None of the values below was calculated or measured; each is a machine-learned estimate of what the named method would yield. Some random noise has been added.

Within ML-estimated HSE06, the pair stabilization energy (energy saved by combining two neutral defects into a neutral complex) for monoclinic HfO2 containing one Cd atom in place of a host Hf atom and one Pd atom in an interstitial position as nearest neighbours comes to about 5.1 eV.
Applied to the Pd_i defect and the vanadium interstitial side by side in MgO (remark: all defects neutral), ML-estimated HSE06 gives the binding energy as about 2.7 eV.
Checked the ML-estimated HSE06 neutral-state binding energy for the nearest-neighbour pair of one Pt atom in place of a host Mo atom and a vacancy left by a missing Mo atom in MoS2 (P63/mmc) and got about 0.8 eV.
Note that the ML-estimated HSE06 pair binding energy (neutral charge states, negative if unbound) for bixbyite Y2O3 with substitutional Zn on the Y site sitting right next to a single vanadium interstitial is 5.3 eV.
The defect-pair binding energy (all species neutral, positive for attraction) obtained with ML-estimated HSE06 for a single Ti atom replacing La directly beside the W_La substitutional defect in rhombohedral LaAlO3 is 0.77 eV.
For the S monovacancy as a nearest neighbour of one Bi atom in place of a host W atom in monolayer WS2, we find the ML-estimated HSE06 defect-pair binding energy (all species neutral, positive for attraction) to be 1.82 eV.
The value we adopt for the ML-estimated HSE06 defect-pair binding energy of a single As atom replacing S paired with one Ta atom in place of a host W atom at nearest-neighbour distance in bulk 2H-WS2 (remark: all defects neutral) is 0.47 eV.
Q: What is the ML-estimated HSE06 pair binding energy (neutral charge states, negative if unbound) for a pair of adjacent defects in rhombohedral LaAlO3 comprising Ti at a site normally held by La and a vacant O site? A: 0.3 eV.
